# Approximate values from a learned model for possibly hypothetical materials

## V2O5 (vanadium(V) oxide) (#5)
ML-HSE06 results
formation energy: -2.31 eV atom⁻¹